Estimated by a model fitted to DFT

ML-predicted r²SCAN+rVV10 predicts that I4/mmm Y2BiO2(001) on Pnnm CaCl2(110) (remark: this method failed a lab check: work of separation) has a W$_{sep}$ of 0.7 J m-2.

ML-predicted r²SCAN+rVV10 gives cubic ScSe (100) with a monoclinic NbAs$_2$ (20-1) overlayer a W$_{sep}$ of 1.8 J m-2.

ML-predicted r²SCAN+rVV10 predicts that Li(110) on O-ended PdCoO2(0001) (delafossite structure) (remark: this method has passed no lab check, and failed one on pairs that react) has a W$_{sep}$ of 5.3 J m-2.

ML-predicted r²SCAN+rVV10 predicts that hexagonal YGa$_2$ (10-11) with a fcc Pt (100) overlayer has a W$_{sep}$ of 4.5 J m-2.